Throughout this document, values are a machine-learned model's estimates of what the named functional would produce, not calculations or measurements. Some random noise has been added.

The segregation energy (energy change on moving the dopant from inside the semiconductor to its most stable interface site) for CrGe on Si(111) with one manganese atom in an interstitial position at the interface (remark: an idealized interface), according to ML-estimated r²SCAN, is -1.7 eV.
If you need the interfacial segregation energy for bismuth substituting for Ge at the interface of Ge(001) with an overlayer of LaSi (remark: an idealized interface), ML-estimated r²SCAN gives -1.9 eV.
In the ML-estimated HSE06 description of a nearest-neighbor C_La–Y_La pair in hexagonal lanthanum(III) oxide (P-3m1), the pair binding energy (energy cost of separating the pair) for neutral pair from neutral constituents is -0.52 eV.
Based on ML-estimated r²SCAN, the work of separation for an interface holding boron at 0.44 monolayer coverage between Cr(110) and Si3N4(10-10) (β-silicon nitride type) (remark: not checked against measurements) is estimated at 2.93 J/m^2.
Note on the Ru(0001)/rock salt-structured MgO(110) interface with 2.4e14 atoms/cm² of chlorine (remark: this method failed a lab check: a work of adhesion's change between two substrates): work of separation after relaxation with ML-estimated r2SCAN+rVV10 is 0.7 J/m^2.
The ML-estimated r2SCAN+rVV10 result for the work of separation after relaxation of Sn(100)/SiO2(111) (α-cristobalite type) with zirconium impurities at 1.2e15 cm⁻² between film and substrate (remark: this method failed a lab check: a work of adhesion's change between two substrates) is 1.99 J/m^2.
With the ML-estimated HSE06 functional, the pairing energy (energy cost of separating the pair) for neutral pair from neutral constituents for Ni on In's site next to vanadium on In's site in CuAu-I ordered InGaAs2 (P-4m2, an ordered alloy) works out to 0.4 eV.
Checked the ML-estimated HSE06 interstitial-to-cluster binding energy for a single boron interstitial bound to a complex of one vacancy and four C on adjoining lattice sites in diamond-cubic Ge (Fd-3m) (remark: all defects neutral) and got about 4.00 eV.
